Task: estimate the ML-r2SCAN+rVV10 result for CrZr3S6 in P4/n.
Answer: estimated energy gap 0.00 eV

Task: estimate the ML model of a dielectric-dependent hybrid + SOC result for the β-Al0.5In0.25Ga1.25O3/β-AlGaO3 heterojunction on a (001) β-Al1.25Ga0.75O3 substrate (remark: this method failed a lab check).
Answer: valence band offset E_v(first layer) − E_v(second layer) 0.24 eV